Estimated by a model fitted to DFT

| Compound | Space group | System | Functional | Remark | Result |
|---|---|---|---|---|---|
| TiO2 | P42/mnm | Fe migration by the interstitial mechanism, rutile, charge +3 | ML-r2SCAN | - | diffusion barrier 1.31 eV |
| tetragonal SrTiO3 | - | Ge in place of one Ti atom paired with Mg at a Ti site | surrogate HSE06 | - | binding energy (positive if they attract) (Fermi level at the conduction band's bottom) -0.07 eV |
| monoclinic HfO2 | P21/c | one O atom in an interstitial position paired with the Ba_Hf substitutional defect at nearest-neighbour distance | ML-predicted HSE06 | - | fixed-charge binding energy (q = 0) 1.6 eV |
| rutile SnO2 | - | Mg_Sn-Mn_Sn complex | estimated HSE06 | - | binding energy of the neutral pair 1.45 eV |
| silicon | - | Pd on Si's site next to interstitial Ni | surrogate HSE06 | - | complex binding energy, Pd_Si(0) + Ni_i(0) → Pd_Si–Ni_i(0) 0.5 eV |
| h-BN | P63/mmc | Sn_B-Cu_i complex | surrogate HSE06 | shallow levels aren't counted | thermodynamic +1/0 level above the valence band 2.17 eV |
| 2H-WSe2 | - | Hf-on-W substitution and the P_Se substitutional defect side by side | ML-predicted HSE06 | - | Fermi-level-dependent binding energy at mid-gap -0.58 eV |
| GaAs | F-43m | migration of interstitial W, zinc-blende, charge +1 | ML-predicted r2SCAN | - | migration enthalpy 1.32 eV |
| In0.5Ga0.5As, with In and Ga in alternate (001) planes (the real alloy is mostly random) | - | B_i, q = +3 | estimated r2SCAN | - | migration enthalpy 1.2 eV |
| beta-Si3N4 | - | complex of Na replacing a Si atom and Y at a Si site | ML-estimated HSE06 | - | association energy for Na_Si(+1) + Y_Si(0) → Na_Si–Y_Si(+1) 1.37 eV |
| Hf0.5Zr0.5O2 in hafnia's polar orthorhombic form, with Hf and Zr in alternate (001) planes | - | Ta interstitial carrying total charge +5 | surrogate r2SCAN | - | migration energy 2.46 eV |
| 3C-SiC | - | Sb_Si-Ni_i pair | ML-estimated HSE06 | - | neutral binding energy 0.04 eV |
| zinc-blende SiGe | F-43m | vacancy on the Ge sublattice immediately neighbouring a single N atom replacing Ge, an ordered alloy | surrogate HSE06 | shallow levels aren't counted | -1/-2 level relative to the VBM 0.89 eV |
| rutile GeO2 | - | Ti in place of one Ge atom next to interstitial Li | ML-HSE06 | - | binding energy with the Fermi level at the valence band's top 0.07 eV |
| wurtzite AlN | - | one Cd atom in place of a host Al atom in the first coordination shell of one Na atom in place of a host Al atom | surrogate HSE06 | - | binding energy when E_F lies at the valence band's top 0.17 eV |
| m-ZrO2 | - | Ge_Zr-Na_i complex | estimated HSE06 | shallow levels aren't counted | +1/-1 ionization level above the VBM 3.56 eV |
| zinc-blende ZnS | - | 1NN complex of Se occupying one S site with one Ti atom in place of a host Zn atom | ML-estimated HSE06 | shallow levels aren't counted | +1/0 ionization level above the VBM 2.03 eV |
| zinc-blende BAs | - | complex of Sr substituting for B and a vacant B site | ML-HSE06 | - | association energy for Sr_B(-1) + v_B(-2) → Sr_B–v_B(-3) 0.67 eV |
| Y3Al5O12 | Ia-3d | B migration by the interstitial mechanism, garnet, charge +1 | estimated r2SCAN | - | migration barrier 1.31 eV |
| hexagonal La2O3 | P-3m1 | Si_La-Fe_i complex | ML-estimated HSE06 | shallow levels aren't counted | thermodynamic +1/-1 level above the valence band 4.56 eV |
| α-Al2O3 | R-3c | B on Al's site next to Mo on Al's site | ML-predicted HSE06 | - | binding energy (attraction positive) for B_Al(0) + Mo_Al(-1) → B_Al–Mo_Al(-1) 0.75 eV |
| C | Fd-3m | single P atom replacing C with Re substituting for C as its nearest neighbour | surrogate HSE06 | shallow levels aren't counted | ε(+4/+3) above the valence band maximum 0.25 eV |
| rock-salt MgO | - | interstitial Au atoms with charge +3 | surrogate HSE06 | - | migration barrier 1.6 eV |
| wurtzite BeO | - | single K interstitial with an extra Ni atom between lattice sites as its nearest neighbour | ML-estimated HSE06 | - | stabilization energy of the pair in K_i(+1) + Ni_i(0) → K_i–Ni_i(+1) 0.19 eV |
| β-Ga2O3 | - | Y in place of one Ga atom beside Te replacing an O atom | ML-predicted HSE06 | shallow levels aren't counted | +4/+2 charge-state transition energy above the VBM 0.91 eV |
| bixbyite In2O3 | - | Co at an interstitial site and an empty O lattice site on neighbouring sites | ML-HSE06 | shallow levels aren't counted | ε(+3/+2) above the valence band maximum 2.08 eV |
| SnO | P4/nmm | interstitial Pd diffusion, tetragonal, charge 0 | surrogate HSE06 | - | migration barrier 0.73 eV |
| Ge | Fd-3m | Sb migration by the vacancy mechanism, diamond-cubic, on Ge's site, paired with a vacancy of Ge, charge -1 | ML-estimated HSE06 | - | activation energy for migration 1.03 eV |
| InGaZnO4 | P2/m | nearest-neighbor pair of yttrium at a zinc site and fluorine substituting for oxygen, an ordered alloy | ML-estimated HSE06 | - | binding energy in the neutral charge state -0.27 eV |
| zinc-blende InP | - | As on In's site next to N on P's site | ML-HSE06 | - | binding energy (positive if they attract) (between neutral defects) 0.62 eV |
| GaSb | - | interstitial Mo in the +2 charge state, zinc-blende | estimated HSE06 | - | diffusion barrier 1.16 eV |
| HfSiO4 | I41/amd | nearest-neighbor pair of W on the Si site and a W_Hf substitution | ML-HSE06 | - | neutral-state association energy 0.75 eV |